ML-r²SCAN gives Ni2BaP2 (#139) a Pugh's ductility index (B/G) of 1.99.

ML-r²SCAN predicts that NbMnNiS4 (#74) has a Pugh's ductility index (B/G) of 2.35.